Estimates from a network trained on simulations (not first-principles results)

According to ML-r²SCAN on a learned potential's paths, Ca vacancy hopping in Ca₇Mg₅AlCo (Cmcm, no. 63) (path: the easiest) has a migration energy of 0.43 eV. According to ML-HSE06 on a learned potential's paths, S vacancy hopping in LuS₂ (P1̄, no. 2) (ion charge: 2, path: the easiest) has a migration energy of 1.08 eV. According to ML-r²SCAN on a learned potential's paths, O migration by the interstitial mechanism in O3Al (Pmmn) (path: the easiest) has a migration energy of 0.93 eV. According to ML-HSE06 on a learned potential's paths, Ba migration by the interstitial mechanism in Ba2SnGe2O7 (P-421m) (charge: 2, path: the easiest) has a migration energy of 0.53 eV. According to ML-HSE06 on a learned potential's paths, Rb vacancy hopping in RbScPo₂ (R3̄m, no. 166) (path: the easiest) has a migration energy of 0.58 eV. According to ML-r²SCAN+U on a learned potential's paths, Sr vacancy hopping in Sr₂AlTaO₆ (P2₁/c, no. 14) (ion charge: 2, path: the easiest) has a migration energy of 3.91 eV. At the ML-r²SCAN on a learned potential's paths level, P hopping between interstitial positions in CuP₂ (Fm3̄m, no. 225) (path: the easiest) shows a migration energy of 0.52 eV. At the ML-r²SCAN on a learned potential's paths level, Ag migration by the vacancy mechanism in Ag2GeS3 (P21/c) (charge: 1, path: the easiest) shows a migration energy of 0.23 eV. At the ML-HSE06 on a learned potential's paths level, Mg migration by the interstitial mechanism in Mg4P2O (I4/mmm) (charge: 1, path: the easiest) shows a migration energy of 0.58 eV. At the ML-r²SCAN on a learned potential's paths level, F vacancy hopping in K₂NiF₆ (Fd3̄, no. 203) (ion charge: -1, path: the easiest) shows a migration energy of 0.52 eV. At the ML-r²SCAN on a learned potential's paths level, Zn vacancy hopping in Ti₃Zn₄Al₂ (C2/m, no. 12) (path: the easiest) shows a migration energy of 0.64 eV. At the ML-HSE06 on a learned potential's paths level, Ca vacancy hopping in CaSeO₄ (I4₁/a, no. 88) (ion charge: 2, path: the easiest) shows a migration energy of 1.97 eV. According to ML-r²SCAN+U+rVV10 on a learned potential's paths, F vacancy hopping in NiF₂ (R3̄m, no. 166) (ion charge: -1, path: the easiest) has a migration energy of 0.74 eV. At the ML-HSE06 on a learned potential's paths level, Te hopping between interstitial positions in Ce₆Te₂H₆Se₃O (P3̄m1, no. 164) (ion charge: 2, path: the easiest) shows a migration energy of 0.68 eV. According to ML-r²SCAN on a learned potential's paths, Pt hopping between interstitial positions in ZrPt₄Ga₆ (P6̄m2, no. 187) (path: the easiest) has a migration energy of 1.01 eV. According to ML-r²SCAN on a learned potential's paths, Fe vacancy hopping in Fe₁₁Al₅ (Pm3̄m, no. 221) (path: the easiest) has a migration energy of 0.64 eV. At the ML-HSE06 on a learned potential's paths level, O migration by the vacancy mechanism in RbBi3O4Cl2 (Amm2) (charge: -2, path: the easiest) shows a migration energy of 0.44 eV. At the ML-HSE06 on a learned potential's paths level, Cd vacancy hopping in CdSnBiSb₂F₁₇ (P1, no. 1) (ion charge: 2, path: the easiest) shows a migration energy of 1.56 eV. At the ML-r²SCAN on a learned potential's paths level, Ga vacancy hopping in HfGa₂ (Cmcm, no. 63) (path: the easiest) shows a migration energy of 0.39 eV. At the ML-r²SCAN+rVV10 on a learned potential's paths level, C hopping between interstitial positions in TaVCS₂ (Pnma, no. 62) (path: the easiest) shows a migration energy of 0.90 eV. According to ML-r²SCAN on a learned potential's paths, Ge migration by the vacancy mechanism in TiGe (Fdd2) (path: the easiest) has a migration energy of 0.41 eV. At the ML-HSE06 on a learned potential's paths level, H migration by the vacancy mechanism in C8H12O4S (P21) (charge: 3, path: the easiest) shows a migration energy of 0.62 eV. At the ML-r²SCAN on a learned potential's paths level, Nd vacancy hopping in Nd₂InGe₂ (P4/mbm, no. 127) (path: the easiest) shows a migration energy of 2.16 eV. At the ML-r²SCAN+rVV10 on a learned potential's paths level, Ca hopping between interstitial positions in Ca₃CdTe₄ (P2₁/c, no. 14) (ion charge: 2, path: the easiest) shows a migration energy of 0.75 eV. At the ML-r²SCAN+rVV10 on a learned potential's paths level, Ca vacancy hopping in CaCoSb (P6₃/mmc, no. 194) (path: the easiest) shows a migration energy of 1.26 eV. According to ML-HSE06 on a learned potential's paths, Cs hopping between interstitial positions in CsSrBrCl₂ (P4/mmm, no. 123) (ion charge: 1, path: the easiest) has a migration energy of 0.13 eV. At the ML-r²SCAN on a learned potential's paths level, Ge hopping between interstitial positions in CrGe₂ (I4/mmm, no. 139) (path: the easiest) shows a migration energy of 0.15 eV. According to ML-r²SCAN on a learned potential's paths, Zn vacancy hopping in Zn₂AlNbO₆ (P2₁/c, no. 14) (ion charge: 2, path: the easiest) has a migration energy of 1.64 eV. At the ML-r²SCAN on a learned potential's paths level, H hopping between interstitial positions in C₈H₆O₅Zn (C2/c, no. 15) (ion charge: 2, path: the easiest) shows a migration energy of 0.57 eV. According to ML-HSE06 on a learned potential's paths, F hopping between interstitial positions in Sr₃Ho(CN₂)₂F₅ (Cm, no. 8) (ion charge: -1, path: the easiest) has a migration energy of 0.26 eV. According to ML-HSE06 on a learned potential's paths, Cr vacancy hopping in MnCr(PO₄)₂ (I4̄m2, no. 119) (ion charge: 2, path: the easiest) has a migration energy of 3.00 eV. At the ML-HSE06 on a learned potential's paths level, Bi vacancy hopping in Zn₂BiSb₃ (P2₁2₁2₁, no. 19) (ion charge: 3, path: the easiest) shows a migration energy of 1.34 eV.